# ML estimates for real and hypothetical materials (not calculations)

We ran ML-HSE06 on amorphous Ga38Ge15Se33Te14 (remark: a learned potential made the glass) and found that its estimated bandgap energy with band tails omitted is 2.00 eV.
When amorphous As59Te41 is calculated with ML-r2SCAN+D3 (remark: a learned potential made the glass), the estimated bandgap energy with band tails omitted is 1.05 eV.
We ran ML-r2SCAN on melt-quenched amorphous Al–Ti–Ge–O (27.3 at.% Al, 9.1 at.% Ti, 1.5 at.% Ge and 62.1 at.% O) (remark: a learned potential made the glass) and found that its estimated E_gap (incl. tail states) is 3.19 eV.
We ran ML-r2SCAN on melt-quenched amorphous Mg–Ti–O–N (26.5 at.% Mg, 17.7 at.% Ti, 43.5 at.% O and 12.3 at.% N) (remark: a learned potential made the glass) and found that its estimated E_gap (incl. tail states) is 2.55 eV.
We ran ML-HSE06 on amorphous gallium-arsenic-selenium (10 at.% Ga, 13 at.% As and 77 at.% Se) (remark: a learned potential made the glass) and found that its estimated bandgap energy with band tails omitted is 1.95 eV.
We ran ML-HSE06 on amorphous B68Cr32 oxide (remark: a learned potential made the glass) and found that its estimated E_gap (incl. tail states) is 4.01 eV.
When a-Si21.5Sr17.7Sc2.9O43.4N14.5 is calculated with ML-r2SCAN (remark: a learned potential made the glass), the estimated E_gap (incl. tail states) is 3.21 eV.
When amorphous germanium-arsenic-selenium (20 at.% Ge, 14 at.% As and 66 at.% Se) is calculated with ML-HSE06 (remark: a learned potential made the glass), the estimated bandgap energy with band tails omitted is 2.35 eV.
When amorphous Sr-doped SiO2 (22 cation % Sr) is calculated with ML-HSE06 (remark: a learned potential made the glass), the estimated E_gap (incl. tail states) is 5.42 eV.
We ran ML-HSE06 on amorphous germanium-arsenic-sulfur (31 at.% Ge, 16 at.% As and 53 at.% S) (remark: a learned potential made the glass) and found that its estimated bandgap energy with band tails omitted is 2.42 eV.
We ran ML-HSE06 on amorphous gallium-germanium-silicon-selenium (17 at.% Ga, 44 at.% Ge, 6 at.% Si and 33 at.% Se) (remark: a learned potential made the glass) and found that its estimated bandgap energy with band tails omitted is 1.78 eV.
We ran ML-r2SCAN on a-Mg24.1Al18.2Sr3.2O54.5 (remark: a learned potential made the glass) and found that its estimated E_gap (incl. tail states) is 3.64 eV.
When amorphous Si72Y28 oxynitride with 34% N is calculated with ML-HSE06 (remark: a learned potential made the glass), the estimated E_gap (incl. tail states) is 4.54 eV.
We ran ML-HSE06 on amorphous gallium-germanium-tellurium-selenium (20 at.% Ga, 13 at.% Ge, 29 at.% Te and 38 at.% Se) (remark: a learned potential made the glass) and found that its estimated bandgap energy with band tails omitted is 1.72 eV.
When amorphous silicon-antimony-tellurium-sulfur (10 at.% Si, 14 at.% Sb, 12 at.% Te and 64 at.% S) is calculated with ML-r2SCAN+D3 (remark: a learned potential made the glass), the estimated bandgap energy with band tails omitted is 1.57 eV.
We ran ML-HSE06 on amorphous germanium-silicon-antimony-tellurium-selenium (23 at.% Ge, 10 at.% Si, 24 at.% Sb, 37 at.% Te and 6 at.% Se) (remark: a learned potential made the glass) and found that its estimated bandgap energy with band tails omitted is 1.34 eV.
When amorphous gallium-silicon-tellurium-selenium (15 at.% Ga, 8 at.% Si, 21 at.% Te and 56 at.% Se) is calculated with ML-HSE06 (remark: a learned potential made the glass), the estimated bandgap energy with band tails omitted is 1.72 eV.
We ran ML-r2SCAN+D3 on amorphous germanium-silicon-arsenic-sulfur (21 at.% Ge, 6 at.% Si, 14 at.% As and 59 at.% S) (remark: a learned potential made the glass) and found that its estimated bandgap energy with band tails omitted is 2.19 eV.
We ran ML-HSE06 on a-Y20.9Al11.6Si6.2O61.2 (remark: a learned potential made the glass) and found that its estimated E_gap (incl. tail states) is 5.33 eV.
We ran ML-HSE06 on a-Ge33.1Y1.4Ta1.1O50.8N13.5 (remark: a learned potential made the glass) and found that its estimated E_gap (incl. tail states) is 3.60 eV.
We ran ML-HSE06 on a-La33.3Ga11.1O33.3N22.2 (remark: a learned potential made the glass) and found that its estimated E_gap (incl. tail states) is 3.08 eV.
We ran ML-HSE06 on amorphous Se59Sc22Al19 oxide (remark: a learned potential made the glass) and found that its estimated E_gap (incl. tail states) is 4.68 eV.
We ran ML-r2SCAN on a-Te18.9Al9.3La8.9O58.5N4.4 (remark: a learned potential made the glass) and found that its estimated E_gap (incl. tail states) is 2.68 eV.
When a-Si16.8Ta10.7Y4.9O67.6 is calculated with ML-HSE06 (remark: a learned potential made the glass), the estimated E_gap (incl. tail states) is 5.13 eV.